Machine-learning estimates, not calculations

polar orthorhombic HfO2, Cd on the Hf site next to Na at a Hf site | ML-predicted HSE06 | reaction energy gain for Cd_Hf(-2) + Na_Hf(-1) → Cd_Hf–Na_Hf(-3) 0.34 eV